These calculated values have been blurred a little, so none is exact

diamond cubic Si, Au_Si-P_Si complex / approximate HSE06 / binding energy (positive if they attract) (Fermi level at the valence band's top): 0.67 eV
HfSiO4 [I41/amd], nearest-neighbor pair of a vacancy on the O site and Al substituting for Si / approximate HSE06 (remark: some electrons of v_O(-3) may be the host's own) / pair binding energy for a Fermi level at the conduction band's bottom: -1.94 eV
hexagonal La2O3, Si on La's site next to Zr on La's site / approximate HSE06 / association energy for Si_La(+1) + Zr_La(+1) → Si_La–Zr_La(+2): 0.57 eV
zinc-blende ZnTe, aluminum at a zinc site next to a vacant zinc site / approximate HSE06 / binding energy of the -1 complex: 0.85 eV